Estimated by a model fitted to DFT

L12 ScRh$_{3}$(111) grown on hexagonal LaZn$_{5}$(0001) | surrogate r2SCAN+rVV10 | work of separation: 3.68 J/m²
fcc Pb(100) grown on bcc Ra(100) | surrogate r2SCAN+rVV10 | work of separation: 1.18 J/m²
trigonal Sb$_{2}$Te(0001) grown on cubic LaRu$_{2}$(100) | surrogate r2SCAN+rVV10 | work of separation: 2.15 J/m²
Pnma PdGe(101) on P6/mmm ThNi2(0001) | surrogate r2SCAN+rVV10 | work of separation: 3.49 J/m²
TiAl(101) bonded to W$_{5}$Si$_{3}$(101) (W5Si3 type) | surrogate r2SCAN+rVV10 (remark: this method has passed no lab check, and failed one on pairs that react) | work of separation: 4.03 J/m²
P6/mmm VB2(10-12) on P41212 Ti5Si4(101) | surrogate r2SCAN+rVV10 | work of separation: 4.06 J/m²
P4/mbm Nb3B2(100) on Fm-3m Al(100) | surrogate r2SCAN+rVV10 | work of separation: 4.04 J/m²
trigonal GeO$_{2}$(10$\bar{1}$0) grown on rhombohedral NaScO$_{2}$(0001) | surrogate r2SCAN+rVV10 | work of separation: 1.26 J/m²
Fd-3m MgAl2O4(100) on P4/nmm AgLaOS(102) | surrogate r2SCAN+rVV10 | work of separation: 1.74 J/m²
cuprite Cu$_{2}$O(111) grown on orthorhombic BaCO$_{3}$(100) | surrogate r2SCAN+rVV10 | work of separation: 0.88 J/m²
hexagonal Zr$_{5}$Si$_{3}$(10$\bar{1}$0) grown on L10 NbIr(100) | surrogate r2SCAN+rVV10 | work of separation: 5.17 J/m²
tetragonal Nb$_{5}$Se$_{4}$(100) grown on rhombohedral GaF$_{3}$(10$\bar{1}$4) | surrogate r2SCAN+rVV10 (remark: this method failed a lab check: work of separation) | work of separation: 1.13 J/m²
pyrochlore Gd$_{2}$Ti$_{2}$O$_{7}$(110) grown on rhombohedral BaSiF$_{6}$(10$\bar{1}$0) | surrogate r2SCAN+rVV10 | work of separation: 0.48 J/m²
Pu2C3-type Y$_{2}$C$_{3}$(100) grown on tetragonal Ba$_{3}$In$_{2}$O$_{6}$(001) | surrogate r2SCAN+rVV10 (remark: this method failed a lab check: work of separation) | work of separation: 1.27 J/m²
cubic VN(100) grown on hexagonal Tb(10$\bar{1}$0) | surrogate r2SCAN+rVV10 | work of separation: 2.82 J/m²
cubic TiW(111) [bcc (111)] grown on cubic LuMg(111) | surrogate r2SCAN+rVV10 | work of separation: 3.48 J/m²